Estimates, from a fitted model

compound | ML-estimated longitudinal wave velocity [km/sec]
MoGe<sub>0.59</sub>Si<sub>1.41</sub>: 7.7
Zn3Bi2 (P-3m1): 2.83
Y<sub>2</sub>Cu<sub>7</sub>As<sub>3</sub>Se<sub>3</sub>O<sub>11</sub>: 4.63
Ba<sub>0.92</sub>Pd<sub>4</sub>Sb<sub>11.27</sub>Sn<sub>0.73</sub>: 3.81
Cd<sub>3</sub>Ga<sub>8</sub>FeTe<sub>4</sub>Se<sub>12</sub>: 3.44
F<sub>2</sub>: 2.49
Mn<sub>3</sub>GaCP: 6.1
ZrBeSb: 5.3
CaH<sub>4</sub>SeO<sub>6</sub>: 4.75
Ta<sub>3</sub>Si<sub>2</sub>Zn<sub>2</sub> (I4/mmm): 5.3
BiH<sub>3</sub>W<sub>2</sub>N<sub>10</sub>: 3.64
CdNb<sub>3</sub>O<sub>5.95</sub>S<sub>0.05</sub>: 6.3
SrAgAs<sub>0.02</sub>Sb<sub>0.98</sub>: 3.80
Rb<sub>2</sub>Sc<sub>2</sub>AgBS<sub>6</sub>: 4.53
Cu<sub>2</sub>Al<sub>0.04</sub>Ge<sub>0.96</sub>Se<sub>3</sub>: 3.72
Mn<sub>3</sub>IrIn (P2<sub>1</sub>3): 4.64
Ni<sub>2</sub>Ir: 5.2
HfSiW: 5.2
HfNiSb: 4.43
EuFe<sub>2</sub>As<sub>1.72</sub>P<sub>0.28</sub>: 4.00
Ca<sub>0.93</sub>La<sub>0.07</sub>FeAs<sub>2</sub> (P2<sub>1</sub>): 4.61
Mn<sub>15</sub>Ge<sub>26</sub>: 4.75
Ir<sub>2</sub>In<sub>8</sub>O: 3.82
Dy<sub>2</sub>NiCo<sub>2</sub>: 3.94
YbSbCu: 3.71
ZnH<sub>6</sub>BrN<sub>2</sub>: 3.56